Li3AuSe2 (Ibam, orthorhombic), gold on the lithium site, Δμ at the growth limit of lowest defect ΔH_f by ML-r2SCAN+rVV10 with HSE06 band edges (remark: further charges may be stable) → formation energy for E_F in the middle of the band gap 0.64 eV
single-layer phosphorene supported on Re(10-10) by ML-r2SCAN+rVV10 with HSE06 band edges (remark: this method failed a lab check) → n-type barrier height 0.70 eV
GdAlO3(001) with a BaMg2Sb2(0001) overlayer by ML-r2SCAN+rVV10 (remark: this method failed a lab check) → work of separation 1.12 J/m²
P63/mmc NbSe2(0001) on Pmc21 ScAlN2(110) [wurtzite (10-10)] by ML-r2SCAN+rVV10 with HSE06 band edges (remark: this method failed a lab check) → n-type barrier height 3.49 eV
Mg5Rh6Sb (Immm) by ML-PBEsol with spin–orbit coupling → electrical resistivity at 300 K 5.8 μΩ-cm
GaAs(100) with a LaRh(010) overlayer by ML-r2SCAN+rVV10 (remark: this method failed a lab check) → work of separation 2.06 J/m²
Ba4Ca2Nd3Co2WO15 (P1, triclinic) by ML-r2SCAN → formation energy -2.89 eV per atom
La4AsNTe2 (P2/m, monoclinic) by ML-r2SCAN+rVV10 → plasma frequency 2.54 eV
FeTi6N4 (Cmcm, orthorhombic) by ML-r2SCAN → predicted band gap 0.00 eV
Ta(110)/MgB2(10−11) interface by ML-r2SCAN+rVV10 (remark: this method failed a lab check) → work of separation 3.80 J/m²
Rb2Ga4Hg3TeS9 (P-1, triclinic) by ML-r2SCAN+rVV10 → effective mass of electrons 0.29 m_e
Cr3Te3S (Cm, monoclinic) by ML-r2SCAN → formation energy -0.55 eV per atom